Neural-network predictions for materials that may not exist (not calculations):

ML-r²SCAN+rVV10 run on amorphous Ge14Sb20Te66 (remark: a learned potential made the glass) finished: E-modulus = 21.3 GPa
ML-r²SCAN with hybrid band edges run on GaN/a-In₀.₇Ti₀.₃Se₁.₆₅ interface (remark: a learned potential made the glass; this method failed a lab check) finished: electron tunneling barrier = 0.55 eV
ML-r²SCAN+rVV10 run on melt-quenched amorphous Si₀.₇₉Ca₀.₂₁O₀.₇₂N₀.₇₂ (remark: a learned potential made the glass) finished: formation energy relative to the pure elements = -2.07 eV per atom
ML-r²SCAN+rVV10 with HSE06 band edges run on bcc K (110) on a rhombohedral MgTiO₃ (0001) substrate (remark: this method failed a lab check) finished: barrier height ΦBn = 0.63 eV